Estimated by a model fitted to DFT

1. wurtzite GaN (P63mc), As at a N site paired with interstitial F: ML-predicted HSE06 binding energy for E_F pinned at mid-gap 0.16 eV